| Crystal | Symmetry | Functional | Fraction of incident sunlight absorbed by an opaque specimen [%] |
|---|---|---|---|
| PtIr6In5 | Cmmm | ML-r²SCAN | 43.4 |
| Y8Rh2Au3 | #65 | ML-r²SCAN | 43.3 |
| ScOs4Si2 | #61 | ML-r²SCAN | 44.3 |
| Y24SnAs10Au12N4 | #9 | ML-r2SCAN+rVV10 | 56.9 |
| Ge2CoNi | #160 | ML-r2SCAN+rVV10 | 43.9 |
| Eu3O2 | #26 | ML-r²SCAN | 67.3 |
| Bi5Zn4 | #71 | ML-r²SCAN | 25.9 |
| Co2VSe3 | #107 | ML-r²SCAN | 58.8 |
| TiRh3Zn2 | #65 | ML-r²SCAN | 44.9 |
| Au8ZnS2 | #12 | ML-r²SCAN | 42.1 |
| CaLa5Ir3Ru3 | C2/m | ML-r²SCAN | 45.3 |
| Au4MgZn2 | #166 | ML-r²SCAN | 18.3 |